Within ML-r²SCAN+rVV10, amorphous Si-Al-Li-O (cation ratio Si:Al:Li = 75:21:4) (remark: a learned potential made the glass) is found to have a formation energy of -2.99 eV/atom.
amorphous La-Hf-O (cation ratio La:Hf = 68:32) was studied in ML-r²SCAN+rVV10 (remark: a learned potential made the glass), where its formation energy equals -3.74 eV/atom.
amorphous Ta-Al-In-O (cation ratio Ta:Al:In = 68:18:14) was studied in ML-r²SCAN+rVV10 (remark: a learned potential made the glass), where its formation energy equals -2.94 eV/atom.
Within ML-r²SCAN+rVV10, amorphous Si0.619C0.254N0.127:H (37 at.% H, ρ = 2.214 g/cm³) (remark: a learned potential made the glass) is found to have a formation energy of -0.07 eV/atom.
Within ML-r²SCAN+rVV10, amorphous tungsten-germanium-selenium (32 at.% W, 16 at.% Ge and 52 at.% Se) (remark: a learned potential made the glass) is found to have a formation energy of -0.29 eV/atom.
amorphous Si89Te11 oxynitride with 14% N was studied in ML-r²SCAN+rVV10 (remark: a learned potential made the glass), where its formation energy equals -2.49 eV/atom.
amorphous SiN0.149 (ρ = 2.444 g/cm³) was studied in ML-r²SCAN+rVV10 (remark: a learned potential made the glass), where its formation energy equals 0.04 eV/atom.
Within ML-r²SCAN+rVV10, amorphous Sn57Mo30Zn13 oxide (remark: a learned potential made the glass) is found to have a formation energy of -1.90 eV/atom.
amorphous silicon-boron-oxygen-hydrogen (39 at.% Si, 18 at.% B, 9 at.% O and 34 at.% H, ρ = 1.870 g/cm³) was studied in ML-r²SCAN+rVV10 (remark: a learned potential made the glass), where its formation energy equals -0.24 eV/atom.
Within ML-r²SCAN+rVV10, amorphous Fe67Lu33 oxide (remark: a learned potential made the glass) is found to have a formation energy of -2.67 eV/atom.
Within ML-r²SCAN, iron-nickel-scandium-boron glass (56 at.% Fe, 25 at.% Ni, 7 at.% Sc and 12 at.% B) (remark: a learned potential made the glass) is found to have a formation energy of -0.01 eV/atom.
Within ML-r²SCAN+rVV10, amorphous Si20Al13.2Y6.8O40.2N19.8 (remark: a learned potential made the glass) is found to have a formation energy of -2.53 eV/atom.